These calculated values have been blurred a little, so none is exact

formula	space group	system	method	result
monoclinic HfO2	P21/c	La_Hf-Zr_Hf complex	approximate HSE06	neutral-state association energy 0.44 eV
diamond cubic Si	-	Sn on Si's site next to interstitial Si	approximate HSE06	+2/0 level relative to the VBM 0.76 eV